Machine-learning estimates, not calculations

baddeleyite-type hafnium dioxide, Cd_{Hf}–Ta_{Hf} pair / ML-predicted HSE06 / binding energy (positive if they attract) (Cd_Hf(-2) + Ta_Hf(-1) → Cd_Hf–Ta_Hf(-3)): -0.25 eV
AlN (aluminium nitride), S_{N}–K_{i} pair / surrogate HSE06 / binding energy (positive if they attract) (S_N(0) + K_i(+1) → S_N–K_i(+1)): 0.18 eV
alpha-aluminium oxide [R-3c, #167], N_{O}–Fe_{i} pair / ML-estimated HSE06 / binding energy (positive if they attract) (Fermi level at mid-gap): 1.24 eV
InGaZnO4 [P2/m], Be on In's site next to Ca on In's site, an ordered alloy / estimated HSE06 / binding energy (positive if they attract) (Fermi level at the conduction band's bottom): -0.2 eV
GaAs (gallium monoarsenide), La_{Ga}–Cl_{i} pair / estimated HSE06 / binding energy (positive if they attract) (La_Ga(0) + Cl_i(-1) → La_Ga–Cl_i(-1)): 0.37 eV
cubic scandium(III) oxide [Ia-3, #206], S_{O}–Cr_{i} pair / estimated HSE06 / binding energy (positive if they attract) (S_O(0) + Cr_i(+1) → S_O–Cr_i(+1)): 0.36 eV
low quartz (silicon(IV) oxide), Br_{O}–Cu_{i} pair / ML-predicted HSE06 / binding energy (positive if they attract) (Br_O(-1) + Cu_i(+1) → Br_O–Cu_i(0)): 2.49 eV
cubic diamond (carbon), Si_{C}–C_{i} pair / ML-predicted HSE06 / binding energy (positive if they attract) (Si_C(0) + C_i(0) → Si_C–C_i(0)): 1.21 eV
tetragonal HfSiO4 (hafnium(IV) silicate) [I41/amd, #141], Sc_{Hf}–F_{i} pair / ML-HSE06 / binding energy (positive if they attract) (Sc_Hf(-1) + F_i(+1) → Sc_Hf–F_i(0)): 0.93 eV
β-Ga2O3 [C2/m], C on O's site next to Sc on Ga's site / ML-HSE06 / binding energy (positive if they attract) (C_O(+1) + Sc_Ga(0) → C_O–Sc_Ga(+1)): -0.01 eV
beta-carborundum, vanadium-for-carbon substitution complexed with interstitial fluorine / surrogate HSE06 / binding energy (positive if they attract) (vanadium_C(+1) + F_i(+1) → vanadium_C–F_i(+2)): 0.98 eV
GaN (gallium mononitride), Lu_{Ga}–Y_{Ga} pair / surrogate HSE06 / binding energy (positive if they attract) (Lu_Ga(0) + Y_Ga(0) → Lu_Ga–Y_Ga(0)): -0.07 eV
GaP (gallium monophosphide), Ag_{Ga}–Na_{i} pair / surrogate HSE06 / binding energy (positive if they attract) (Ag_Ga(-2) + Na_i(+1) → Ag_Ga–Na_i(-1)): 1 eV
CuAu-type GaInAs2, Cu_{In}–Re_{In} pair, an ordered alloy / ML-predicted HSE06 / binding energy (positive if they attract) (Cu_In(-2) + Re_In(+1) → Cu_In–Re_In(-1)): 0.55 eV
diamond cubic Si [Fd-3m], Bi on Si's site next to Mg on Si's site / ML-estimated HSE06 / binding energy (positive if they attract) (Bi_Si(+1) + Mg_Si(0) → Bi_Si–Mg_Si(+1)): 0.87 eV
beta-trisilicon tetranitride, Se_{N}–Zr_{Si} pair / ML-estimated HSE06 / binding energy (positive if they attract) (Se_N(-1) + Zr_Si(-2) → Se_N–Zr_Si(-3)): 0.19 eV